Estimates for ideal, clean interfaces

TaON(100) (P21/c) covered by MnS(100) (Fm-3m)
functional: ML-estimated r²SCAN+rVV10
work of separation: 1.2 J/m²

Pm-3n Mo3Ge(110) on P63/mmc Cr2AlC(10-10)
functional: ML-estimated r²SCAN+rVV10
work of separation: 3.4 J/m²